Machine-learning estimates, not calculations

Formula & Symmetry & Case & Functional & Result \\
\hline
3C-CSi & - & O$_{\mathrm{i}}$–Cl$_{\mathrm{C}}$ pair & estimated HSE06 & E$_{bind}$ for (Cl$_{\mathrm{C}}$-O$_{\mathrm{i}}$)$^{•}$ from Cl$_{\mathrm{C}}^{•}$ + O$_{\mathrm{i}}^{×}$ (energy cost of separating the pair) 0.43 eV \\
beta-Ga$_2$O$_3$ & - & Na$_{\mathrm{i}}$–Mo$_{\mathrm{Ga}}$ pair & ML-HSE06 & E$_{bind}$ for (Mo$_{\mathrm{Ga}}$-Na$_{\mathrm{i}}$)$^{••}$ from Mo$_{\mathrm{Ga}}^{•}$ + Na$_{\mathrm{i}}^{•}$ (energy cost of separating the pair) -0.33 eV \\
HfZrO4 & Pc & C on Hf's site next to Sr on Hf's site, an ordered alloy & ML-predicted HSE06 & E$_{bind}$ for (C$_{\mathrm{Hf}}$-Sr$_{\mathrm{Hf}}$)′′′′ from C$_{\mathrm{Hf}}$′′ + Sr$_{\mathrm{Hf}}$′′ (energy cost of separating the pair) 0.17 eV \\
Si-I & - & Fe$_{\mathrm{i}}$–F$_{\mathrm{Si}}$ pair & estimated HSE06 & E$_{bind}$ for (F$_{\mathrm{Si}}$-Fe$_{\mathrm{i}}$)$^{×}$ from F$_{\mathrm{Si}}^{×}$ + Fe$_{\mathrm{i}}^{×}$ (energy cost of separating the pair) 1.62 eV \\
alpha-Al$_2$O$_3$ & - & Na$_{\mathrm{i}}$–H$_{\mathrm{i}}$ pair & ML-predicted HSE06 & E$_{bind}$ for (H$_{\mathrm{i}}$-Na$_{\mathrm{i}}$)$^{×}$ from H$_{\mathrm{i}}$′ + Na$_{\mathrm{i}}^{•}$ (energy cost of separating the pair) 0.96 eV \\
zinc-blende ZnS & F-43m & Mg on Zn's site next to Si on Zn's site & ML-predicted HSE06 & E$_{bind}$ for (Mg$_{\mathrm{Zn}}$-Si$_{\mathrm{Zn}}$)$^{×}$ from Mg$_{\mathrm{Zn}}^{×}$ + Si$_{\mathrm{Zn}}^{×}$ (energy cost of separating the pair) 0.21 eV \\
h-BN & - & Cu$_{\mathrm{i}}$–B$_{\mathrm{N}}$ pair & ML-HSE06 & E$_{bind}$ for E$_F$ at the VBM (energy cost of separating the pair) 0.84 eV \\
GaInO$_4$Zn & P2/m, #10 & Be$_{\mathrm{i}}$–Nb$_{\mathrm{Zn}}$ pair, atomically ordered alloy & ML-estimated HSE06 & E$_{bind}$ for neutral pair from neutral constituents (energy cost of separating the pair) -0.29 eV \\
anatase O$_2$Ti & - & Zn$_{\mathrm{Ti}}$–N$_{\mathrm{O}}$ pair & estimated HSE06 & E$_{bind}$ for (N$_{\mathrm{O}}$-Zn$_{\mathrm{Ti}}$)$^{•••}$ from N$_{\mathrm{O}}^{•••••}$ + Zn$_{\mathrm{Ti}}$′′ (energy cost of separating the pair) 2.01 eV \\
monoclinic HfO$_2$ & P2$_1$/c, #14 & Cu$_{\mathrm{i}}$–Ta$_{\mathrm{Hf}}$ pair & estimated HSE06 & E$_{bind}$ for (Ta$_{\mathrm{Hf}}$-Cu$_{\mathrm{i}}$)′′ from Ta$_{\mathrm{Hf}}$′ + Cu$_{\mathrm{i}}$′ (energy cost of separating the pair) 0.28 eV \\
α-GaN & - & Li$_{\mathrm{i}}$–I$_{\mathrm{N}}$ pair & ML-HSE06 & E$_{bind}$ for neutral pair from neutral constituents (energy cost of separating the pair) 0.33 eV \\
m-O$_2$Zr & - & Sn$_{\mathrm{Zr}}$–Na$_{\mathrm{Zr}}$ pair & ML-predicted HSE06 & E$_{bind}$ for (Na$_{\mathrm{Zr}}$-Sn$_{\mathrm{Zr}}$)′′′ from Na$_{\mathrm{Zr}}$′′′ + Sn$_{\mathrm{Zr}}^{×}$ (energy cost of separating the pair) 0.2 eV \\
β-N$_4$Si$_3$ & P6$_3$/m, #176 & Re$_{\mathrm{Si}}$–Al$_{\mathrm{Si}}$ pair & estimated HSE06 & E$_{bind}$ for (Al$_{\mathrm{Si}}$-Re$_{\mathrm{Si}}$)$^{×}$ from Al$_{\mathrm{Si}}$′ + Re$_{\mathrm{Si}}^{•}$ (energy cost of separating the pair) 0.64 eV \\
sinoite (N$_2$OSi$_2$) & - & Na$_{\mathrm{i}}$–Ca$_{\mathrm{Si}}$ pair & ML-estimated HSE06 & E$_{bind}$ for (Ca$_{\mathrm{Si}}$-Na$_{\mathrm{i}}$)$^{×}$ from Ca$_{\mathrm{Si}}$′ + Na$_{\mathrm{i}}^{•}$ (energy cost of separating the pair) 1.56 eV \\
zinc-blende AsGa & - & Na$_{\mathrm{i}}$–Ga$_{\mathrm{As}}$ pair & surrogate HSE06 & E$_{bind}$ for (Ga$_{\mathrm{As}}$-Na$_{\mathrm{i}}$)$^{•}$ from Ga$_{\mathrm{As}}^{×}$ + Na$_{\mathrm{i}}^{•}$ (energy cost of separating the pair) 0.27 eV \\
alpha-quartz O$_2$Si & P3$_2$21, #154 & Sn$_{\mathrm{Si}}$–Ga$_{\mathrm{Si}}$ pair & ML-predicted HSE06 & E$_{bind}$ for (Ga$_{\mathrm{Si}}$-Sn$_{\mathrm{Si}}$)$^{•}$ from Ga$_{\mathrm{Si}}^{•}$ + Sn$_{\mathrm{Si}}^{×}$ (energy cost of separating the pair) 0.17 eV \\
B4 OZn & - & Sr$_{\mathrm{Zn}}$–Li$_{\mathrm{Zn}}$ pair & ML-estimated HSE06 & E$_{bind}$ for (Li$_{\mathrm{Zn}}$-Sr$_{\mathrm{Zn}}$)′ from Li$_{\mathrm{Zn}}$′ + Sr$_{\mathrm{Zn}}^{×}$ (energy cost of separating the pair) 0.1 eV \\
wurtzite AlN & P6$_3$mc, #186 & O$_{\mathrm{N}}$–Br$_{\mathrm{N}}$ pair & ML-HSE06 & E$_{bind}$ for E$_F$ at the VBM (energy cost of separating the pair) -0.89 eV \\
sphalerite SeZn & - & Nb$_{\mathrm{Zn}}$–C$_{\mathrm{Zn}}$ pair & ML-HSE06 & E$_{bind}$ for E$_F$ at midgap (energy cost of separating the pair) 0.26 eV \\
cubic diamond (C) & - & Cu$_{\mathrm{i}}$–O$_{\mathrm{C}}$ pair & estimated HSE06 & E$_{bind}$ for neutral pair from neutral constituents (energy cost of separating the pair) 3.38 eV \\
zinc-blende Si$_{0.5}$Ge$_{0.5}$ & - & V$_{\mathrm{Si}}$–S$_{\mathrm{Ge}}$ pair, atomically ordered alloy & surrogate HSE06 & E$_{bind}$ for neutral pair from neutral constituents (energy cost of separating the pair) 2.96 eV \\
zinc-blende InP & F-43m, #216 & K$_{\mathrm{i}}$–Li$_{\mathrm{In}}$ pair & ML-HSE06 & E$_{bind}$ for neutral pair from neutral constituents (energy cost of separating the pair) 1.89 eV \\
diamond-cubic Ge & Fd-3m, #227 & Zn$_{\mathrm{Ge}}$–Al$_{\mathrm{Ge}}$ pair & surrogate HSE06 & E$_{bind}$ for (Al$_{\mathrm{Ge}}$-Zn$_{\mathrm{Ge}}$)′′ from Al$_{\mathrm{Ge}}$′ + Zn$_{\mathrm{Ge}}$′′ + h⁺ (energy cost of separating the pair) -0.41 eV \\
cubic AsB & F-43m, #216 & Nb$_{\mathrm{B}}$–In$_{\mathrm{B}}$ pair & ML-estimated HSE06 & E$_{bind}$ for (In$_{\mathrm{B}}$-Nb$_{\mathrm{B}}$)$^{×}$ from In$_{\mathrm{B}}^{×}$ + Nb$_{\mathrm{B}}^{×}$ (energy cost of separating the pair) 0.07 eV \\
A-La$_2$O$_3$ & - & Hf$_{\mathrm{La}}$–Cl$_{\mathrm{O}}$ pair & surrogate HSE06 & E$_{bind}$ for (Cl$_{\mathrm{O}}$-Hf$_{\mathrm{La}}$)′′ from Cl$_{\mathrm{O}}$′ + Hf$_{\mathrm{La}}$′ (energy cost of separating the pair) 0.76 eV \\